Approximate values from a learned model for known or invented materials (not simulated directly)

ML-r2SCAN+rVV10 run on Fe (110) on a molybdenum disilicide-structured WSi₂ (110) substrate (remark: this method failed a lab check) finished: work of separation = 4.59 J/m2
ML-r2SCAN+rVV10 run on Sn (100) on a BN (110) (zinc blende type) substrate (remark: this method failed a lab check) finished: work of separation = 0.46 J/m2
ML-r2SCAN+rVV10 with HSE06 band edges run on Zr (0001) on a TiO₂ (100) (rutile type) substrate finished: Schottky barrier height for electrons = 0.31 eV
ML-r2SCAN run on monoclinic Ag3 As3 Ge2 O15 Zr1 [C2/c, no. 15] (remark: without LO-TO splitting) finished: highest Γ-point phonon frequency = 910 cm^-1
ML-r2SCAN run on triclinic Fe15 Pd40 Tc1 [P1, no. 1] finished: formation energy per atom = -0.13 eV per atom
ML-r2SCAN run on orthorhombic Ca2 Ir1 Pt1 Zn1 [Imm2, no. 44] finished: ωp = 4.37 eV
ML-r2SCAN run on SrBiF5 [P21/c] finished: effective mass of a hole (m*h) = 4.8 mₑ
ML-r2SCAN run on amorphous Si oxynitride with 11% N (remark: a learned potential made the glass) finished: energy of formation per atom = -2.66 eV per atom
ML-r2SCAN with HSE06's shift run on amorphous Si87Al13 oxynitride with 73% N (remark: a learned potential made the glass; this method failed a lab check) finished: predicted E_Tauc = 4.87 eV
ML-r2SCAN run on tetragonal Ba1 Ir9 Ni2 [I4/mmm, no. 139] finished: bulk resistivity at room temperature = 49 μΩ·cm
ML-r2SCAN run on monoclinic In1 K1 S4 Si1 [P2₁, no. 4] finished: formation energy per atom = -1.04 eV per atom
ML-r2SCAN+rVV10 run on C10H18CdN4S8 [C2/m] finished: electron effective mass m* = 3.3 mₑ
ML-r2SCAN run on tetragonal Bi1 Hf2 Pt9 [P4/mmm, no. 123] finished: formation energy per atom = -0.76 eV per atom
ML-r2SCAN run on tetragonal Al4 La2 Mo4 Pd1 W1 Zn4 [P-4m2, no. 115] finished: ωp = 2.33 eV
ML-r2SCAN run on stack with a mixed oxide of calcium (75%) and terbium (25%) between amorphous SiO₂ and amorphous HfO₂ (remark: a learned potential made the glass; this method failed a lab check; the HfO2 is largely crystalline) finished: Vt shift = -0.773 V
ML-r2SCAN+rVV10 with HSE06 band edges run on P4/nmm NaMgAs(001) on Fm-3m MgO(100) finished: barrier height for holes going from NaMgAs to MgO = 2.81 eV